Learned estimates of DFT results for known or invented materials (not first-principles results):

Within ML-DFT-r2SCAN, the TaB/Ge(111) interface is found to have an interface energy of 1.90 J/m².
CrB on Ge(001) was studied in ML-DFT-r2SCAN, where its interface energy equals 2.07 J/m².
TiGe2 on InP(001) was studied in ML-DFT-r2SCAN, where its interface energy equals 0.77 J/m².
Within ML-DFT-r2SCAN, the MoIr/6H-SiC(0001) interface is found to have an interface energy of 1.22 J/m².
the ErAu$_2$/SiGe(001) interface was studied in ML-DFT-r2SCAN, where its interface energy equals 0.63 J/m².
Within ML-DFT-r2SCAN, the V$_2$C/GaAs(110) interface is found to have an interface energy of 1.56 J/m².
the V$_3$Sn/β-Ga$_2$O$_3$(100) interface was studied in ML-DFT-r2SCAN, where its interface energy equals 0.34 J/m².
the ErSi/SiGe(110) interface was studied in ML-DFT-r2SCAN, where its interface energy equals 0.82 J/m².
Within ML-DFT-r2SCAN, Re on 3C-SiC(001) is found to have an interface energy of 2.19 J/m².
the YAg/SiGe(110) interface was studied in ML-DFT-r2SCAN, where its interface energy equals -0.74 J/m².
the Ta$_2$Co/AlGaAs$_2$(110) interface was studied in ML-DFT-r2SCAN, where its interface energy equals 0.99 J/m².
Within ML-DFT-r2SCAN, the ScRu/AlGaN$_2$(10$\bar{1}$0) interface is found to have an interface energy of 0.20 J/m².
TiSi on ZnSe(110) was studied in ML-DFT-r2SCAN, where its interface energy equals 0.61 J/m².
Yb on 3C-SiC(001) was studied in ML-DFT-r2SCAN, where its interface energy equals 1.18 J/m².
the Mg$_2$Au/SiGe(110) interface was studied in ML-DFT-r2SCAN, where its interface energy equals 0.80 J/m².
MgGa2 on AlGaSb2(001) was studied in ML-DFT-r2SCAN, where its interface energy equals 0.47 J/m².
the PdTe$_2$/AlGaN$_2$(0001) interface was studied in ML-DFT-r2SCAN, where its interface energy equals 1.40 J/m².
the NiP$_3$/4H-SiC(0001) interface was studied in ML-DFT-r2SCAN, where its interface energy equals 1.59 J/m².
Within ML-DFT-r2SCAN, Pb on ZnO(10-10) is found to have an interface energy of 0.81 J/m².
Within ML-DFT-r2SCAN, the PtSn$_4$/c-BN(001) interface is found to have an interface energy of 4.66 J/m².
Sc5Pb3 on InP(110) was studied in ML-DFT-r2SCAN, where its interface energy equals -1.22 J/m².
the CoSn$_2$/InAlAs$_2$(110) interface was studied in ML-DFT-r2SCAN, where its interface energy equals 0.69 J/m².
the PtCoO$_2$/3C-SiC(001) interface was studied in ML-DFT-r2SCAN, where its interface energy equals -2.74 J/m².
Within ML-DFT-r2SCAN, the ScZn$_{12}$/Si(001) interface, with Ir segregation is found to have an interface energy of 0.52 J/m².
the LaCu$_2$/BeTe(110) interface was studied in ML-DFT-r2SCAN, where its interface energy equals -1.10 J/m².
Within ML-DFT-r2SCAN, the Pd$_5$B$_2$/β-Ga$_2$O$_3$(010) interface is found to have an interface energy of 1.41 J/m².
Within ML-DFT-r2SCAN, the PdSi/AlSb(001) interface is found to have an interface energy of 0.43 J/m².
Within ML-DFT-r2SCAN, the AuIn$_2$/GaN(10$\bar{1}$0) interface is found to have an interface energy of 1.54 J/m².
Within ML-DFT-r2SCAN, PtSn on InGaAs2(110) is found to have an interface energy of 0.71 J/m².
the VAu$_2$/AlAs(110) interface was studied in ML-DFT-r2SCAN, where its interface energy equals 0.79 J/m².
the YIn$_3$/GaP(110) interface was studied in ML-DFT-r2SCAN, where its interface energy equals 0.42 J/m².
the NbRh/InGaP$_2$(001) interface was studied in ML-DFT-r2SCAN, where its interface energy equals 0.02 J/m².